# Learned estimates of DFT results for materials that may not exist

ML-r2SCAN+rVV10 run on tetragonal Al2TeS2 (I41md) (remark: without LO-TO splitting) finished: maximum zone-center phonon frequency (no LO-TO splitting) = 497 cm⁻¹
ML-r2SCAN meta-GGA run on monoclinic DySeO3F (P21/c) (remark: without LO-TO splitting) finished: maximum zone-center phonon frequency (no LO-TO splitting) = 834 cm⁻¹